Rough figures, taken from calculations and perturbed at random

Q: What does approximate r2SCAN meta-GGA give for migration of the In_C–V_C pair in cubic C (carbon) in Fd-3m, No. 227 (diamond-cubic, +1 charge state) (remark: At the highest saddle the closed shell isn't the lowest electronic state)?
A: The 3D migration energy barrier Em is 11.3 eV.

Task: estimate the approximate r2SCAN meta-GGA result for migration of the Hf_Y–V_Y pair in rhombohedral YOF (yttrium oxyfluoride) in R-3m, No. 166 (rhombohedral, -2 charge state).
Answer: migration energy for two-dimensional diffusion in the (0 0 1) plane 3.05 eV

Task: estimate the approximate HSE06 hybrid DFT result for vanadium migration by the interstitial mechanism in ZrO2 in P21/c (monoclinic, charge +5).
Answer: migration energy along [1 0 1] 2.59 eV

Task: estimate the approximate r2SCAN meta-GGA result for indium interstitial migration in ZnSe (zinc selenide) (+3 charge state).
Answer: 3D migration energy barrier Em 1.59 eV

Task: estimate the approximate r2SCAN meta-GGA result for migration of the Cu_Co–V_Co pair in cubic CoSi2 (cobalt disilicide) in Fm-3m, No. 225 (fluorite-type).
Answer: 3D migration energy barrier Em 2.61 eV

Q: What does approximate r2SCAN meta-GGA give for silver interstitial migration in AlN (aluminum nitride) (+1 charge state)?
A: The migration energy for two-dimensional diffusion in the (0 0 1) plane is 0.94 eV.

Task: estimate the approximate r2SCAN meta-GGA result for La migration by the interstitial mechanism in CaF2 in Fm-3m (fluorite-type, charge +3).
Answer: 3D migration energy barrier Em 2.57 eV

Q: What does approximate r2SCAN meta-GGA give for vanadium interstitial migration in hexagonal WSe2 (tungsten diselenide) in P6_3/mmc, No. 194 (bulk 2H, +2 charge state, unpaired electrons: 3) (remark: r2SCAN's barrier changed by -0.15 eV from the smaller supercell to the larger, so it may not be converged in the cell's size; In r2SCAN, at the lowest form or the saddle, the supercell's whole layers have slid past each other by 0.3 Å, which one atom in a real crystal can't cause, so the real barrier may differ)?
A: The migration energy for two-dimensional diffusion in the (0 0 1) plane is 1.36 eV.

Q: What does approximate r2SCAN meta-GGA give for migration of the Si_Rh–V_Rh pair in Rh (rhodium)?
A: The 3D migration energy barrier Em is 0.96 eV.

Task: estimate the approximate r2SCAN meta-GGA result for zinc interstitial migration in cubic BN (boron nitride) in F-43m, No. 216 (zinc-blende, +2 charge state).
Answer: 3D migration energy barrier Em 2.36 eV

Task: estimate the approximate r2SCAN meta-GGA result for palladium interstitial migration in cubic ZnS (zinc sulfide) in F-43m, No. 216 (zinc-blende, neutral).
Answer: 3D migration energy barrier Em 0.01 eV

Q: What does approximate r2SCAN meta-GGA give for vanadium interstitial migration in Ge (germanium) (+2 charge state, unpaired electrons: 3)?
A: The 3D migration energy barrier Em is 0.75 eV.

Q: What does approximate r2SCAN meta-GGA give for In migration by the interstitial mechanism in AlAs in F-43m (zinc-blende, charge +3)?
A: The 3D migration energy barrier Em is 1.32 eV.

Q: What does approximate HSE06 hybrid DFT give for migration of the S_O–V_O pair in ZnO (zinc oxide) (+2 charge state)?
A: The migration energy for two-dimensional diffusion in the (0 0 1) plane is 1.73 eV.

Q: What does approximate HSE06 hybrid DFT give for cobalt interstitial migration in tetragonal GeO2 (germanium dioxide) in P4_2/mnm, No. 136 (rutile, +3 charge state) (remark: At the highest saddle the closed shell isn't the lowest electronic state; If the spin changes on the way, to 4 unpaired electrons, the barrier in r2SCAN in the smaller cell could be as low as 1.75 eV; If the spin changes on the way, to 2 unpaired electrons, the barrier in r2SCAN could be as low as 1.59 eV; If the spin changes on the way, to 2 unpaired electrons, the barrier in HSE06 could be as low as 1.46 eV)?
A: The migration energy along [1 -1 0] is 2.85 eV.

Task: estimate the approximate HSE06 hybrid DFT result for migration of the S_As–V_As pair in tetragonal ordered In0.5Ga0.5As in P-4m2, No. 115 (ordered zinc-blende, +2 charge state) (remark: The search reached its limit of time before it had tried every likely hop, so a lower path is likelier than usual; The guest and the vacancy have formal charges of one sign, so they may repel, and be kept together only by the definition).
Answer: migration energy along [0 1 0] 2.07 eV

Task: estimate the approximate r2SCAN meta-GGA result for migration of the Zn_Ni–V_Ni pair in orthorhombic NiSi (nickel monosilicide) in Pnma, No. 62 (orthorhombic).
Answer: migration energy along [0 1 0] 2.52 eV

Task: estimate the approximate r2SCAN meta-GGA result for H migration by the interstitial mechanism in Si3N4 in P63/m (β-phase, charge -1).
Answer: migration energy along [0 0 1] 0.84 eV

Q: What does approximate r2SCAN meta-GGA give for iron interstitial migration in InP (indium phosphide) (+2 charge state, unpaired electrons: 4)?
A: The 3D migration energy barrier Em is 0.97 eV.

Q: What does approximate r2SCAN meta-GGA give for molybdenum interstitial migration in tetragonal SrTiO3 (strontium titanate) in I4/mcm, No. 140 (tetragonal, +6 charge state) (remark: In r2SCAN a form with the displaced host atom further from the guest, or the host further rearranged, lies up to 0.1 eV below the lowest compact form)?
A: The 3D migration energy barrier Em is 3.37 eV.

Q: What does approximate r2SCAN meta-GGA give for Ge migration by the vacancy mechanism in Mo in Im-3m (bcc, on Mo's site, paired with a vacancy of Mo)?
A: The 3D migration energy barrier Em is 1.29 eV.

Q: What does approximate r2SCAN meta-GGA give for Ta migration by the interstitial mechanism in Ga2O3 in C2/m (β-phase, charge +5) (remark: In r2SCAN a form with the displaced host atom further from the guest, or the host further rearranged, lies up to 0.3 eV below the lowest compact form; The r2SCAN search in 240 sites also met a path whose top is at only about 1.6 eV)?
A: The migration energy along [0 1 0] is 2.18 eV.

Q: What does approximate r2SCAN meta-GGA give for migration of the Al_Ga–V_Ga pair in GaP (gallium phosphide) (-3 charge state)?
A: The 3D migration energy barrier Em is 2.08 eV.

Task: estimate the approximate r2SCAN meta-GGA result for tungsten interstitial migration in hexagonal BeO (beryllium oxide) in P6_3mc, No. 186 (wurtzite, +2 charge state, unpaired electrons: 2).
Answer: migration energy for two-dimensional diffusion in the (0 0 1) plane 1.01 eV